formula	symmetry	case	theory	remark	result
La0.5Y0.5Al0.75In0.25O3/YScO3 interface, coherently strained to (001)-oriented K0.5Na0.5NbO3	-	-	an ML model of a dielectric-dependent hybrid + spin-orbit coupling	this method failed a lab check	conduction band step from La0.5Y0.5Al0.75In0.25O3 to YScO3 0.13 eV
AlP/Al0.625Ga0.375As0.6875P0.3125 on GaAs0.3125P0.6875(001)	-	-	ML-HSE06 + spin-orbit coupling	this method failed a lab check	conduction band step from AlP to Al0.625Ga0.375As0.6875P0.3125 0.36 eV
Re(0001) on NbB(111) (CrB structure)	-	-	ML-r2SCAN+rVV10	this method failed a lab check	work of separation W_sep 5.08 J m-2
Cd2PdCl6	Pmm2, orthorhombic	-	ML-G0W0 with spin-orbit coupling	-	estimated band gap 3.39 eV
MgZn2Ni3B3N3	P21/c	-	ML-r2SCAN	-	bulk elastic modulus 179 GPa
Al2Hf2O7	C2/c, monoclinic	Al_i center, growth conditions giving the lowest defect formation energy	ML-r2SCAN with HSE06 band edges	further charges may be stable	defect formation energy at mid-gap -0.31 eV
ScPd2Mg	Fm-3m	neutral Mg vacancy, Mg-rich	ML-r2SCAN	-	ΔE_f 2.24 eV
AgGaInP5	I-4	-	ML-r2SCAN	-	estimated band gap 1.22 eV
amorphous B2O3–MgO–ZrO2 (29.9 mol% B2O3, 53.2 mol% MgO, 16.9 mol% ZrO2)	-	-	ML-r2SCAN with HSE06's shift	a learned potential made the glass; this method failed a lab check	estimated optical gap E_opt from Tauc extrapolation 5.81 eV
Y2FeRu3	R-3m	(10-11) surface	ML-r2SCAN	-	electron work function 2.82 eV
amorphous B2O3–TeO2–ZrO2 (32.5 mol% B2O3, 38.4 mol% TeO2, 29.1 mol% ZrO2)	-	-	ML-r2SCAN with HSE06's shift	a learned potential made the glass; this method failed a lab check	estimated optical gap E_opt from Tauc extrapolation 4.22 eV
Y0.9N0.1O1.6 on a GaN substrate	-	-	ML-r2SCAN with hybrid band edges	a learned potential made the glass; this method failed a lab check	conduction-edge offset (barrier for electrons) 1.47 eV
amorphous Ta83Si17 oxide	-	-	ML-r2SCAN with HSE06's shift	a learned potential made the glass; this method failed a lab check	estimated optical gap E_opt from Tauc extrapolation 4.79 eV
Si2ZrO6	Cmmm, orthorhombic	-	ML-r2SCAN	-	shear elastic modulus 85 GPa
TiCoAs	F-43m, cubic	(211) facet	ML-r2SCAN+rVV10	-	surface energy σ 2.55 J m-2
Nd3Dy2Co10N10	I4/mmm, tetragonal	-	ML-r2SCAN	-	bare plasma frequency ω_pl 2.13 eV
Co(0001)/rock salt-structured MgO(110) interface	-	-	ML-r2SCAN+rVV10	this method failed a lab check	work of separation W_sep 2.00 J m-2
Sr3Zr4Sc2Ni9Sb3	Fddd, orthorhombic	-	ML-r2SCAN+rVV10	-	estimated band gap 0.00 eV
In0.0625Al0.9375As0.8125P0.1875/In0.0625Al0.6875Ga0.25As on In0.3125Ga0.6875P(001)	-	-	ML-HSE06 + spin-orbit coupling	this method failed a lab check	conduction band step from In0.0625Al0.9375As0.8125P0.1875 to In0.0625Al0.6875Ga0.25As 0.16 eV
Hg2OCl2	P21/c, monoclinic	(100) facet, from the bulk band edges	ML-r2SCAN	-	E_vac − E_VBM 7.03 eV
Co3Os on amorphous Al2O3	-	-	ML-r2SCAN	a learned potential made the glass; this method failed a lab check	effective work function 4.46 eV
Pnma NdRhO3(100)/Cmc21 SrBi2Ta2O9(100) heterojunction	-	-	ML-r2SCAN+rVV10 with HSE06 band edges	4f levels left out	valence band step from SrBi2Ta2O9 to NdRhO3 1.44 eV
Mo12H11Br2NO4	P-1, triclinic	-	ML-r2SCAN+rVV10	-	hole mass 7.2 m₀
Au(001)/zircon-structured ScPO4(100) interface	-	-	ML-r2SCAN+rVV10 with HSE06 band edges	-	n-type Schottky barrier height 2.48 eV